Estimates for ideal, clean interfaces

P63/mmc Ru(10-10) on R-3m Bi2Te2Se(0001) | surrogate r²SCAN+rVV10 (remark: this method failed a lab check: work of separation) | work of separation: 1.97 J/m²
trigonal Te(10-10)/B1 MgO(100) | surrogate r²SCAN+rVV10 | work of separation: 0.36 J/m²
cubic LaMg(111)/cubic SiC2N4(111) | surrogate r²SCAN+rVV10 (remark: this method failed a lab check: work of separation) | work of separation: 1.79 J/m²
rhombohedral RbPrSe2(0001)/rhombohedral CdCl2(0001) | surrogate r²SCAN+rVV10 | work of separation: 0.18 J/m²